At the ML-r²SCAN+U level, SrV₄O₁₀ (space group P1̄, no. 2) (calculated at 300 K) shows a frequency below which phonons contribute 50% of κL of 65 cm^-1.

According to ML-r²SCAN, La3Zr7CuBi5O28 (space group I212121) (at 300 K) has a frequency below which phonons contribute 50% of κL of 44 cm^-1.